compound  functional  remark  φBn [eV]
GaN(101̄0) covered by Au₂Pb  ML-r²SCAN with HSE06 band edges  this method failed a lab check  1.21
Si(110) covered by Pt₂Ga₃, with Y segregation  ML-r²SCAN with HSE06 band edges  this method failed a lab check  0.56
c-BN(110) covered by NbPt₂  ML-r²SCAN with HSE06 band edges  this method failed a lab check  3.14
InGaP₂(001) covered by PdCu₃  ML-r²SCAN with HSE06 band edges  this method failed a lab check  0.88
Hf4CuSi4 on AlGaN2(0001)  ML-r²SCAN with HSE06 band edges  this method failed a lab check  1.06
H-terminated diamond(111) covered by V₃Pt  ML-r²SCAN with HSE06 band edges  this method failed a lab check  4.47
GaP(100) covered by BaSi₆  ML-r²SCAN with HSE06 band edges  this method failed a lab check  1.23
AlGaSb₂(110) covered by Ti₅Sn₃  ML-r²SCAN with HSE06 band edges  this method failed a lab check  0.38
GaP(100) covered by Mo₂N  ML-r²SCAN with HSE06 band edges  this method failed a lab check  1.23
NbS on GaAs(001)  ML-r²SCAN with HSE06 band edges  this method failed a lab check  0.72
ZnO(101̄0) covered by ScNiGa₂  ML-r²SCAN with HSE06 band edges  this method failed a lab check  -0.36
LaSe on 4H-SiC(0001)  ML-r²SCAN with HSE06 band edges  this method failed a lab check  0.93
AlGaSb₂(001) covered by Pt₅Ga₃  ML-r²SCAN with HSE06 band edges  this method failed a lab check  0.50
Ga₂AsP(110) covered by V₂AlC  ML-r²SCAN with HSE06 band edges  this method failed a lab check  0.81
GaN(0001̄) covered by LaPt₅  ML-r²SCAN with HSE06 band edges  this method failed a lab check  2.10
ZnO(0001) covered by Nb₃Os  ML-r²SCAN with HSE06 band edges  this method failed a lab check  -0.64